Surrogate-model predictions.

ML-r2SCAN+rVV10 predicts that PuCl in R-3m has a C11 of 76 GPa. ML-r2SCAN meta-GGA gives NaRh(PSc4)2 in P-1 a C11 of 110 GPa. ML-r2SCAN+rVV10 gives AgH13C8O2 in C2 a C11 of 25 GPa. ML-r2SCAN meta-GGA predicts that Pr2Sr2Te3Se2 in I4/mmm has a C11 of 87 GPa. ML-r2SCAN+rVV10 predicts that Sr8La8Bi8Te5S in R-3m has a C11 of 85 GPa. ML-r2SCAN meta-GGA predicts that BaPdZn2 in Cmcm has a C11 of 82 GPa. ML-r2SCAN meta-GGA gives HfZr6Al2Ru7 in P4/mmm a C11 of 354 GPa. ML-r2SCAN+rVV10 gives BaBeSnSe3 in I-4m2 a C11 of 73 GPa. ML-r2SCAN meta-GGA predicts that Ti4Cu3Mg in Pm has a C11 of 185 GPa. ML-r2SCAN meta-GGA gives SrPd2Ta4 in Fddd a C11 of 182 GPa. ML-r2SCAN meta-GGA gives Ti4AlC2As in P-6m2 a C11 of 282 GPa. ML-r2SCAN meta-GGA predicts that Sc6VSb2 in P-62m has a C11 of 129 GPa. ML-r2SCAN meta-GGA predicts that Pr2Co3Ni3P2 in Ama2 has a C11 of 222 GPa. ML-r2SCAN meta-GGA gives O2PtAgC in P4/mmm a C11 of 188 GPa. ML-r2SCAN+U predicts that Ti2NiMnO6 in C2/c has a C11 of 223 GPa. ML-r2SCAN meta-GGA predicts that HfMg5Ta2Ag2Mo3 in P-62m has a C11 of 205 GPa. ML-r2SCAN meta-GGA gives Ho2MoGe2 in P4/mbm a C11 of 196 GPa. ML-r2SCAN meta-GGA gives Mg4NiIrIn2 in P-6m2 a C11 of 146 GPa. ML-r2SCAN meta-GGA gives ThMn2Cu6Ge3 in Fmm2 a C11 of 205 GPa. ML-r2SCAN+rVV10 predicts that Mg2CdTeSe2 in Imm2 has a C11 of 77 GPa. ML-r2SCAN meta-GGA predicts that Rb4Li2CuSi2O8 in P42/mnm has a C11 of 93 GPa. ML-r2SCAN meta-GGA gives Th2Cr2Pb2C in P-31c a C11 of 143 GPa. ML-r2SCAN+rVV10 predicts that Cs3Cu2Cl7 in Ccce has a C11 of 37 GPa. ML-r2SCAN meta-GGA gives Ba2Na3Ag9Sn2F24 in P-4 a C11 of 67 GPa.